a hexagonal TiB2 (10-12) contact to hexagonal AlN (10-10) was studied in ML-r²SCAN+rVV10 with HSE06 band edges (remark: this method failed a lab check), where its electron barrier equals 2.42 eV.
Within ML-r²SCAN, NiCu3Se4 (space group I-42m, No. 121) is found to have a plasma frequency of 3.59 eV.
Within ML-r²SCAN, DyAsO4 (space group I41/amd) is found to have a mean linear thermal expansion at 300 K of 3.7 ppm/K.
Within ML-r²SCAN and r²SCAN+rVV10, Sc6CoTbI12 (space group R-3, No. 148) is found to have an electronic permittivity of 6.90.
Within ML-r²SCAN+rVV10, rhombohedral NaTlO2 (10-14) with a trigonal NiTe2 (0001) overlayer (remark: this method failed a lab check) is found to have a work of separation of 0.47 J/m².
HfZrCoWC4 (space group P3m1) was studied in ML-r²SCAN, quasi-harmonic to first order, where its mean linear thermal expansion at 300 K by r2SCAN equals 6.1 10⁻⁶/K.
Within ML-r²SCAN, Y4P8Ir7Ru (space group P4/nmm, No. 129) is found to have a shear modulus of 81 GPa.
Within ML-r²SCAN+rVV10, monoclinic NdCuS2 (001) with a cubic SrTl (110) overlayer (remark: this method failed a lab check) is found to have a work of separation of 1.24 J/m².
Within ML-r²SCAN with HSE06 band edges, the Re2P/GaSb (110) contact (remark: this method failed a lab check) is found to have an electron barrier of 0.29 eV.
MgTe (10-10) (space group P6_3/mmc, No. 194) was studied in ML-r²SCAN+rVV10, where its ionization potential equals 5.61 eV.
OsMgSi (space group I4mm) (temperature: 300) was studied in ML-r²SCAN+rVV10, where its mean lattice thermal conductivity with one isotope of each element at 300 K by the Boltzmann equation in r2SCAN equals 19.1 W/(m K).
Within ML-r²SCAN, Zn4Y8SO7 (space group Imm2, No. 44) is found to have a resistivity at 300 K of 54 μΩ cm.
NaAl4In3Ge3Se12 (space group P-1) was studied in ML-r²SCAN+rVV10, where its hole mass equals 1.15 m_e.
Within ML-r²SCAN, CeRb4O4 (space group P-1, No. 2) is found to have a hole mass of 7.8 m_e.
Within ML-r²SCAN with HSE06 band edges, the silicon vacancy (VSi) in AgSiTe2 (space group P2_1/c, No. 14) (remark: further charges may be stable) is found to have a transition level above valence band (0/-1) of 0.52 eV.
ordered In0.25Ga0.75N (310) (space group P-43m, No. 215) was studied in ML-r²SCAN+rVV10, where its surface energy equals 2.46 J/m2.